Machine-learning estimates for known or invented materials (not calculations)

We ran ML-DFT-HSE06 on triclinic C<sub>20</sub>H<sub>32</sub>CdN<sub>4</sub>O<sub>6</sub>Se<sub>2</sub> (P-1) and found that its estimated band gap is 4.18 eV.

When the (211) surface of Pt5HgSe (Pm-3m) is calculated with an ML model of the study of adsorption in HSE06 (starting from r2SCAN's structures), the adsorption energy of Cl by HSE06 is -0.70 eV.

When rhombohedral NiSiO<sub>3</sub> (R-3) is calculated with ML-DFT-r2SCAN, the formation energy is -2.23 eV per atom.

We ran ML-r2SCAN+rVV10 with HSE06 band edges on the TaN(110)–WSi<sub>2</sub>N<sub>4</sub> monolayer interface (remark: this method failed a lab check) and found that its electron barrier is 0.46 eV.

When monoclinic BaSc<sub>2</sub>F<sub>8</sub> (C2/m) is calculated with ML-DFT-r2SCAN, the mean lattice thermal conductivity with one isotope of each element at 300 K by the Boltzmann equation in r2SCAN is 3.06 W/(m K).

When amorphous Zn<sub>0.56</sub>K<sub>0.31</sub>Si<sub>0.13</sub>O<sub>0.97</sub> is calculated with ML-r2SCAN+rVV10 (remark: a learned potential made the glass), the density is 4.00 g/cm³.

We ran ML-HSE06 with spin–orbit coupling on In<sub>0.9375</sub>Al<sub>0.0625</sub>As<sub>0.3125</sub>P<sub>0.6875</sub>/AlSb<sub>0.625</sub>P<sub>0.375</sub> grown on In<sub>0.35</sub>Ga<sub>0.65</sub>As(001) (remark: this method failed a lab check) and found that its hole barrier from the first layer into the second is -0.37 eV.

When Rb3Re2NCl10 (I4/mmm) is calculated with ML-r2SCAN+rVV10, the hole mass is 5.6 m_e.

When Ir(111) deposited on GaN(11−20) (wurtzite structure) is calculated with ML-r2SCAN+rVV10 (remark: this method failed a lab check), the work of separation is 2.29 J/m².

We ran ML-DFT-r2SCAN on amorphous Si<sub>0.84</sub>Lu<sub>0.14</sub>W<sub>0.02</sub>O<sub>1.95</sub> (remark: a learned potential made the glass) and found that its static dielectric constant is 4.98.

When As and Au on each other's sites in NaAu2As2 (P4/nmm) (charge: 0) is calculated with ML-DFT-r2SCAN, the energy to exchange two nearby atoms is 0.71 eV.

When NiSc4N3 (P4mm) is calculated with ML-DFT-r2SCAN, the plasma frequency is 3.25 eV.

We ran ML-DFT-r2SCAN on CaHfIr2 (R-3) and found that its mean linear thermal expansion at 300 K is 8.5 ppm/K.

We ran ML-r2SCAN, quasi-harmonic to first order on rock-salt LuN and found that its mean linear thermal expansion at 300 K by r2SCAN is 8.1 10⁻⁶/K.

We ran ML-DFT-r2SCAN on tetragonal Hf<sub>5</sub>Ru<sub>4</sub>Zn (112) (P4/mmm) and found that its work function is 4.14 eV.

When R-3m HgIn(11-20) on F-43m BN(100) is calculated with ML-r2SCAN+rVV10 (remark: this method failed a lab check), the work of separation is 1.36 J/m².